Approximate values from a learned model:

Calculations on the B vacancy in delta-LaB3O6 with ML-r2SCAN with HSE06 band edges (remark: further charges may be stable) yield a transition level above valence band (+1/0) of 1.5 eV. With ML-r2SCAN+rVV10, we obtain for the Sb(0001)–monolayer GeSe interface a unrelaxed work of separation of 0.4 J/m². Calculations on Ag2Au4CuSr [R-3m, no. 166] with ML-DFT (r2SCAN) yield an estimated band gap of 0.0 eV. With ML-DFT (r2SCAN), we obtain for La20Te7 [R-3] an estimated band gap of 0.0 eV.